# Approximate values from a learned model for materials that may not exist (not calculations)

Within ML-HSE06 + spin-orbit coupling, the InAs/In0.5Ga0.5As0.5Sb0.5 interface on InAs(001) (remark: this method failed a lab check) is found to have a conduction band offset (In0.5Ga0.5As0.5Sb0.5 relative to InAs) of 0.39 eV. Within ML-HSE06 + spin-orbit coupling, the InxAl1−xP (x = 0.625)/AlAs1−xPx (x = 0.25) interface on GaAs0.5P0.5(110) (remark: this method failed a lab check) is found to have a conduction band offset (AlAs0.75P0.25 relative to In0.625Al0.375P) of -0.04 eV. Within ML-HSE06 + spin-orbit coupling, the AlxGa1−xN (x = 0.0625)/In0.0625Al0.625Ga0.3125N interface on Al0.1875Ga0.8125N(0001) (remark: this method failed a lab check) is found to have a conduction band offset (In0.0625Al0.625Ga0.3125N relative to Al0.0625Ga0.9375N) of 0.45 eV. Within ML-HSE06 + spin-orbit coupling, the ZnxMg1−xS (x = 0.25)/Zn0.125Mg0.875S0.875Se0.125 interface on Ge(110) (remark: this method failed a lab check) is found to have a conduction band offset (Zn0.125Mg0.875S0.875Se0.125 relative to Zn0.25Mg0.75S) of 0.08 eV. Within ML-HSE06 + spin-orbit coupling, the Si1−xGex (x = 0.59375)/Si1−xGex (x = 0.53125) interface on Si0.625Ge0.375(001) (remark: this method failed a lab check) is found to have a conduction band offset (Si0.46875Ge0.53125 relative to Si0.40625Ge0.59375) of -0.03 eV. the Mg0.125Cd0.0625Zn0.8125O/InxGa1−xN (x = 0.25) interface on GaN(0001) was studied in ML-HSE06 + spin-orbit coupling (remark: this method failed a lab check), where its conduction band offset (In0.25Ga0.75N relative to Mg0.125Cd0.0625Zn0.8125O) equals -0.32 eV. the InxAl1−xAs (x = 0.1875)/InxAl1−xP (x = 0.25) interface on InAs0.375P0.625(001) was studied in ML-HSE06 + spin-orbit coupling (remark: this method failed a lab check), where its conduction band offset (In0.25Al0.75P relative to In0.1875Al0.8125As) equals -0.28 eV. Within ML-HSE06 + spin-orbit coupling, the Ge/Si1−xGex (x = 0.5) interface on Si0.375Ge0.625(001) (remark: this method failed a lab check) is found to have a conduction band offset (Si0.5Ge0.5 relative to Ge) of -0.27 eV. Within ML-HSE06 + spin-orbit coupling, the CdS1−xSex (x = 0.6875)/InAs1−xSbx (x = 0.0625) interface on Al0.0625Ga0.9375Sb(001) (remark: this method failed a lab check) is found to have a conduction band offset (InAs0.9375Sb0.0625 relative to CdS0.3125Se0.6875) of -0.34 eV. the AlSb/Cd0.5Mg0.5S0.3125Se0.3125Te0.375 interface on GaAs(110) was studied in ML-HSE06 + spin-orbit coupling (remark: this method failed a lab check), where its conduction band offset (Cd0.5Mg0.5S0.3125Se0.3125Te0.375 relative to AlSb) equals -0.13 eV. Within ML-HSE06 + spin-orbit coupling, In0.625Al0.375As0.625Sb0.375/AlAs0.5Sb0.5 on GaAs0.25Sb0.75(001) (remark: this method failed a lab check) is found to have a conduction band offset (AlAs0.5Sb0.5 relative to In0.625Al0.375As0.625Sb0.375) of 0.42 eV. the Al0.0625Ga0.9375As0.5625Sb0.4375/InxAl1−xAs (x = 0.25) interface on InP(001) was studied in ML-HSE06 + spin-orbit coupling (remark: this method failed a lab check), where its conduction band offset (In0.25Al0.75As relative to Al0.0625Ga0.9375As0.5625Sb0.4375) equals 0.32 eV. Within ML-HSE06 + spin-orbit coupling, the CdxMg1−xTe (x = 0.8125)/CdxMg1−xTe (x = 0.5) interface on CdTe(001) (remark: this method failed a lab check) is found to have a conduction band offset (Cd0.5Mg0.5Te relative to Cd0.8125Mg0.1875Te) of 0.31 eV. Within ML-HSE06 + spin-orbit coupling, GaAs/Si0.46875Ge0.53125 on Ge(001) (remark: this method failed a lab check) is found to have a conduction band offset (Si0.46875Ge0.53125 relative to GaAs) of -0.24 eV. the InxGa1−xAs (x = 0.5)/InxAl1−xP (x = 0.75) interface on GaAs(001) was studied in ML-HSE06 + spin-orbit coupling (remark: this method failed a lab check), where its conduction band offset (In0.75Al0.25P relative to In0.5Ga0.5As) equals 0.57 eV. Within ML-HSE06 + spin-orbit coupling, the InxGa1−xAs (x = 0.875)/InxGa1−xSb (x = 0.0625) interface on Al0.125Ga0.875Sb(001) (remark: this method failed a lab check) is found to have a conduction band offset (In0.0625Ga0.9375Sb relative to In0.875Ga0.125As) of 0.83 eV. Within ML-HSE06 + spin-orbit coupling, the In0.25Ga0.75As0.75Sb0.25/MgS1−xSex (x = 0.125) interface on Si0.5Ge0.5(001) (remark: this method failed a lab check) is found to have a conduction band offset (MgS0.875Se0.125 relative to In0.25Ga0.75As0.75Sb0.25) of 0.61 eV. Within ML-HSE06 + spin-orbit coupling, the Zn0.5Mg0.5S0.125Se0.875/In0.5Ga0.5As0.75P0.25 interface on InP(110) (remark: this method failed a lab check) is found to have a conduction band offset (In0.5Ga0.5As0.75P0.25 relative to Zn0.5Mg0.5S0.125Se0.875) of -0.61 eV. Within ML-HSE06 + spin-orbit coupling, the Ge/Si1−xGex (x = 0.5) interface on GaAs(001) (remark: this method failed a lab check) is found to have a conduction band offset (Si0.5Ge0.5 relative to Ge) of -0.27 eV. Within ML-HSE06 + spin-orbit coupling, the In0.3125Ga0.6875As0.25Sb0.75/AlSb interface on GaSb(110) (remark: this method failed a lab check) is found to have a conduction band offset (AlSb relative to In0.3125Ga0.6875As0.25Sb0.75) of 0.80 eV. AlP0.125Sb0.875/In0.375Al0.625As0.75Sb0.25 on InP(110) was studied in ML-HSE06 + spin-orbit coupling (remark: this method failed a lab check), where its conduction band offset (In0.375Al0.625As0.75Sb0.25 relative to AlP0.125Sb0.875) equals 0.01 eV. Within ML-HSE06 + spin-orbit coupling, the AlAs1−xSbx (x = 0.125)/Hg0.125Zn0.875S0.0625Se0.9375 interface on AlAs(110) (remark: this method failed a lab check) is found to have a conduction band offset (Hg0.125Zn0.875S0.0625Se0.9375 relative to AlAs0.875Sb0.125) of -0.35 eV. Within ML-HSE06 + spin-orbit coupling, the GaP/AlxGa1−xAs (x = 0.6875) interface on GaAs(110) (remark: this method failed a lab check) is found to have a conduction band offset (Al0.6875Ga0.3125As relative to GaP) of 0.15 eV. Within ML-HSE06 + spin-orbit coupling, the InxGa1−xAs (x = 0.3125)/InAs interface on InAs(001) (remark: this method failed a lab check) is found to have a conduction band offset (InAs relative to In0.3125Ga0.6875As) of -0.08 eV.